ML-r2SCAN+U+rVV10 predicts that ReF4 in P1 has a bulk modulus B_0 of 33.8 GPa. ML-DFT-r2SCAN gives LiCuMgGeS4 in P21 a bulk modulus B_0 of 55 GPa. ML-r2SCAN+U gives Zn3Rh4Fe2O12 in No. 12 a bulk modulus B_0 of 188 GPa. ML-r2SCAN+rVV10 predicts that La6As2N in No. 14 has a bulk modulus B_0 of 51.4 GPa. ML-r2SCAN+rVV10 predicts that InTi4Te8 in No. 160 has a bulk modulus B_0 of 39.0 GPa. ML-DFT-r2SCAN gives PrGa2Co10Au in No. 1 a bulk modulus B_0 of 143 GPa. ML-DFT-r2SCAN predicts that Al20V3NiIr4 in P-4m2 has a bulk modulus B_0 of 143 GPa. ML-DFT-r2SCAN predicts that Lu3O in No. 193 has a bulk modulus B_0 of 75 GPa. ML-r2SCAN+rVV10 gives C12H16Cd5Cl2N28O2 in No. 2 a bulk modulus B_0 of 26.7 GPa. ML-DFT-r2SCAN predicts that Ti4NbZn5Cu8 in P42/mcm has a bulk modulus B_0 of 140 GPa. ML-DFT-PBEsol gives V6Ga7 in No. 166 a bulk modulus B_0 of 158 GPa. ML-DFT-r2SCAN predicts that La2YFe4Cu2Ge6 in No. 139 has a bulk modulus B_0 of 100 GPa.